About these data: all values are estimated by a machine-learned model of the named method and are neither calculated nor measured. Some random noise has been added.

If you need the defect-pair binding energy (all species neutral, positive for attraction) for the nearest-neighbour configuration of Ru at an interstitial site and F at an interstitial site in CeO2, ML-predicted HSE06 gives 2.76 eV.
According to ML-predicted HSE06, the pair stabilization energy (energy saved by combining two neutral defects into a neutral complex) for the S_O substitutional defect and an empty Ti lattice site on neighbouring sites in anatase TiO2 equals 4.0 eV.
The ML-predicted HSE06 number for the association energy (energy released on pairing, with all species neutral) of a pair of adjacent defects in HfSiO4 comprising an interstitial vanadium atom and the As-on-Si substitution is 1.3 eV.
If you need the binding energy (separated minus paired, all defects neutral) for the nearest-neighbour configuration of a single Ta atom replacing W and Ru occupying one W site in bulk 2H-WS2, ML-predicted HSE06 gives about 0.4 eV.
Based on ML-predicted HSE06, the pairwise binding energy for the first-neighbour pair formed by an adsorbed Cr atom and a vacancy left by a missing W atom in monolayer WSe2 (remark: all defects neutral) is estimated at 5.2 eV.
The short answer is that the ML-predicted HSE06 defect-defect binding energy for a complex of a single C atom replacing O and the V_Ti defect at nearest-neighbour separation in anatase TiO2 (remark: all defects neutral) is 5.10 eV.
Applied to H at a site normally held by O adjacent to the V_O defect in ZrSiO4 (I41/amd), ML-predicted HSE06 gives the pair binding energy (neutral charge states, negative if unbound) as 1.80 eV.
At the ML-predicted HSE06 level, the neutral-pair binding energy (positive when the pair is more stable than its separate neutral parts) for vanadium at an interstitial site and one Ni atom in place of a host Mo atom side by side in bulk 2H-MoS2 is 4.4 eV.
Within ML-predicted HSE06, the pair binding energy (neutral charge states, negative if unbound) for the 1NN complex of one N atom in place of a host O atom with substitutional Sn on the Al site in α-Al2O3 comes to 5.8 eV.
The entry for Be substituting for W next to vanadium at a site normally held by W in monolayer WSe2 records the ML-predicted HSE06 neutral-pair binding energy (positive when the pair is more stable than its separate neutral parts) as about 0.8 eV.
Note on Sn on the Cu sublattice next to interstitial Ni in cuprite Cu2O: neutral-pair binding energy (positive when the pair is more stable than its separate neutral parts) with ML-predicted HSE06 is 1.3 eV.
ML-predicted HSE06 puts the binding energy (energy released when two neutral defects form a neutral pair) for Sb occupying one O site and the Br-on-O substitution on neighbouring sites in rutile GeO2 at 0.91 eV.
